Estimates for ideal, clean interfaces

| Formula | Functional | Remark | Result |
|---|---|---|---|
| P42/mnm MoO2(001) on Fm-3m ErSb(100) | ML-predicted r2SCAN+rVV10 | - | interface separation energy 1.5 J m⁻² |
| Pm-3m BaZrO3(100) with a Fm-3m ZrC(100) overlayer | ML-predicted r2SCAN+rVV10 | this method failed a lab check: work of separation | interface separation energy 1.2 J m⁻² |
| Pn-3m Ag2O(100) on F-43m CdTe(100) | ML-predicted r2SCAN+rVV10 | - | interface separation energy 1.3 J m⁻² |
| F-43m ScPtSb(110) on Pnma GdGaO3(001) | ML-predicted r2SCAN+rVV10 | - | interface separation energy 1.6 J m⁻² |
| P2_12_12_1 BaGeO3(001) with a Cmcm ZrSi2(010) overlayer | ML-predicted r2SCAN+rVV10 | this method failed a lab check: work of separation | interface separation energy 1.2 J m⁻² |
| Pm-3m Ba3SnO(111) on P-3m1 SnS2(0001) | ML-predicted r2SCAN+rVV10 | this method failed a lab check: work of separation | interface separation energy 1.5 J m⁻² |
| F-43m ZnS(111)B with a Cmc2_1 Bi2GeO5(100) overlayer | ML-predicted r2SCAN+rVV10 | - | interface separation energy 0.9 J m⁻² |
| R-3m B13C2(0001) with a P6/mmm LaGa2(0001) overlayer | ML-predicted r2SCAN+rVV10 | - | interface separation energy 3.1 J m⁻² |
| Ru(0001) on top of TiSi-ended Ti5Si3(10−11) | ML-predicted r2SCAN+rVV10 | this method has passed no lab check, and failed one on pairs that react | work of interfacial separation per unit area 4.6 J m⁻² |
| R-3m KYS2(10-14) with an I4/mcm CuAl2(211) overlayer | ML-predicted r2SCAN+rVV10 | this method failed a lab check: work of separation | interface separation energy 0.9 J m⁻² |
| R-3m KLaO2(10-14) with a F-43m CdSe(110) overlayer | ML-predicted r2SCAN+rVV10 | - | interface separation energy 0.5 J m⁻² |
| Im-3 IrSb3(110) with a Cmcm TaB(010) overlayer | ML-predicted r2SCAN+rVV10 | this method failed a lab check: work of separation | interface separation energy 3.8 J m⁻² |
| P4/mmm MnIr(110) with a P6_322 Ni3N(0001) overlayer | ML-predicted r2SCAN+rVV10 | - | interface separation energy 4.6 J m⁻² |
| I4/mmm Li2CN2(101) with a Fm-3m Ar(111) overlayer | ML-predicted r2SCAN+rVV10 | - | interface separation energy 0.1 J m⁻² |
| P-3m1 AgScSe2(10-12) on I4122 CdAs2(100) | ML-predicted r2SCAN+rVV10 | - | interface separation energy 0.8 J m⁻² |
| P6_3/mmc Pm(0001) with an Imm2 Cu2GeTe3(101) overlayer | ML-predicted r2SCAN+rVV10 | - | interface separation energy 2.3 J m⁻² |